{"compound": "P-3m1 MgI2(0001) on P-3m1 La2O3(0001)", "method": "ML-r2SCAN+rVV10 with HSE06 band edges", "ΔE_v (film relative to the substrate) [eV]": -0.56}
{"compound": "BeSe(110)/La2Si2O7(011) heterostructure", "method": "ML-r2SCAN+rVV10 with HSE06 band edges", "ΔE_v (film relative to the substrate) [eV]": 1.13}